Estimated by a model fitted to DFT

* Fm-3m LiI(110) on I-42m Cu2CdGeTe4(110): ML-r²SCAN+rVV10 work of separation W_sep 0.45 J/m2